Cs2 Gd1 K1 Se5 Te2 Th2 (P-1) | ML-r²SCAN | estimated band gap: 2.09 eV
ordered Li2Zn0.5Cd0.5GeSe4 (Cm) | ML-r²SCAN+rVV10 | estimated band gap: 1.96 eV
Ag1 Cu1 In2 S4 (Pc) | ML-r²SCAN | estimated band gap: 0.47 eV
Ba6 P1 Sn2 Te1 (P21/c) | ML-r²SCAN+rVV10 | estimated band gap: 0.00 eV
Br9 F3 Hf1 Rb4 Zr1 (P1) | ML-r²SCAN+rVV10 | estimated band gap: 3.50 eV
Ag1 Mo7 Nb2 S18 Tl1 (P-6) | ML-r²SCAN+rVV10 | estimated band gap: 0.81 eV
Ba2 Ge1 In4 Zn3 (P-4m2) | ML-r²SCAN | estimated band gap: 0.00 eV
Eu1 Fr2 I6 Rb1 (Fm-3m) | ML-r²SCAN+rVV10 | estimated band gap: 0.05 eV
Cr1 Li1 Pt1 S4 (Imma) | ML-r²SCAN | estimated band gap: 1.19 eV
As2 Ge1 S1 Sc4 (P2/m) | ML-r²SCAN | estimated band gap: 0.00 eV
Br2 F4 Os1 Tl1 (C2221) | ML-r²SCAN+rVV10 | estimated band gap: 1.04 eV
Zr2IrGa2 (C2/m) | ML-r²SCAN | estimated band gap: 0.00 eV